Estimates for ideal, clean interfaces

We ran surrogate r2SCAN+rVV10 on I4/mmm Pt2Si(101) on Cmce LaOS(111) (remark: this method failed a lab check: work of separation) and found that its work of separation is 1.02 J/m². When Tc(0001)/LaCuOSe(101) is calculated with surrogate r2SCAN+rVV10 (remark: this method failed a lab check: work of separation), the work of separation is 2 J/m². When Pm-3m PrCd(100) on R-3m PtCoO2(0001) is calculated with surrogate r2SCAN+rVV10, the work of separation is 5.23 J/m². We ran surrogate r2SCAN+rVV10 on ZnSnF6(01-12)/AlGa3N4(010) [wurtzite (11-20)] and found that its work of separation is 1.78 J/m². When HfGe2(010)/RbSmO2(10-14) is calculated with surrogate r2SCAN+rVV10 (remark: this method failed a lab check: work of separation), the work of separation is 1.6 J/m². When the Co(0001)–Ta2C(01−12) (anti-CdI2 structure) interface is calculated with surrogate r2SCAN+rVV10 (remark: this method has passed no lab check, and failed one on pairs that react), the work of separation is 3.96 J/m². We ran surrogate r2SCAN+rVV10 on SrWO4(001)/ZnSe(100) and found that its work of separation is 0.76 J/m². We ran surrogate r2SCAN+rVV10 on F-43m GaAs(100) on P-4m2 Ga2AsP(001) [zincblende (100)] and found that its work of separation is 2.81 J/m². We ran surrogate r2SCAN+rVV10 on NiMnSb(111)/VN(100) and found that its work of separation is 2.59 J/m². We ran surrogate r2SCAN+rVV10 on V3B2(201)/Zr5Si3(10-10) and found that its work of separation is 4.58 J/m². We ran surrogate r2SCAN+rVV10 on the Y(0001)–CaCO3(10−14) (calcite structure) interface (remark: this method failed a lab check: a work of adhesion's change between two substrates) and found that its work of separation is 1 J/m². We ran surrogate r2SCAN+rVV10 on V3B4(112)/NbO(100) and found that its work of separation is 4.21 J/m². When CuSe2(010)/ZnSiN2(010) is calculated with surrogate r2SCAN+rVV10 (remark: this method failed a lab check: work of separation), the work of separation is 0.91 J/m². When TiB2(10-11)/ThSe2(101) is calculated with surrogate r2SCAN+rVV10 (remark: this method failed a lab check: work of separation), the work of separation is 1.27 J/m². We ran surrogate r2SCAN+rVV10 on C2/c BiVO4(11-1) on Pnma Ca2Si(100) and found that its work of separation is 1.7 J/m². We ran surrogate r2SCAN+rVV10 on Ni2Si(100)/NdTe(100) and found that its work of separation is 2.12 J/m². We ran surrogate r2SCAN+rVV10 on Fddd SrN6(011) on Cmcm AgCuS(110) and found that its work of separation is 0.42 J/m². We ran surrogate r2SCAN+rVV10 on Ba2Nb5O9(001)/cubic CuI(100) (remark: this method failed a lab check: work of separation) and found that its work of separation is 0.95 J/m². We ran surrogate r2SCAN+rVV10 on Pt(100)/TbNiSb(100) (remark: this method failed a lab check: work of separation) and found that its work of separation is 3.77 J/m². When Ru(10-10)/Nb5Te4(110) is calculated with surrogate r2SCAN+rVV10, the work of separation is 2.65 J/m². We ran surrogate r2SCAN+rVV10 on LuMg(100)/MgSiAs2(101) (remark: this method failed a lab check: work of separation) and found that its work of separation is 2.79 J/m². We ran surrogate r2SCAN+rVV10 on Pb(001) on N-ended MoN(11−20) (δ-MoN structure) (remark: this method has passed no lab check, and failed one on pairs that react) and found that its work of separation is 0.67 J/m². We ran surrogate r2SCAN+rVV10 on Sr3SnO(110)/Mo3Te4(01-12) and found that its work of separation is 1.04 J/m². When YB4(100)/Ag2F(10-10) is calculated with surrogate r2SCAN+rVV10, the work of separation is 2.39 J/m². When P-6m2 TaN(10-10) on R-3m Bi2Se3(0001) is calculated with surrogate r2SCAN+rVV10 (remark: this method failed a lab check: work of separation), the work of separation is 0.31 J/m². We ran surrogate r2SCAN+rVV10 on R-3m Bi(0001) on R-3m RbErO2(10-14) (remark: this method failed a lab check: work of separation) and found that its work of separation is 0.34 J/m². When Ru2Si(010)/MgTe2O5(001) is calculated with surrogate r2SCAN+rVV10 (remark: this method failed a lab check: work of separation), the work of separation is 1 J/m². We ran surrogate r2SCAN+rVV10 on Ta2AlC(0001)/YAg(100) and found that its work of separation is 3.63 J/m². We ran surrogate r2SCAN+rVV10 on CaF2(111)/NaI(100) and found that its work of separation is 0.24 J/m². When MgAu(111)/Bi2In4S9(100) is calculated with surrogate r2SCAN+rVV10 (remark: this method failed a lab check: work of separation), the work of separation is 0.85 J/m². We ran surrogate r2SCAN+rVV10 on the Na(110)–GaN(11−20) (wurtzite structure) interface (remark: this method failed its lab check) and found that its work of separation is 0.96 J/m². We ran surrogate r2SCAN+rVV10 on Fm-3m VH2(111) on P-421c Pd4Se(110) and found that its work of separation is 2.77 J/m².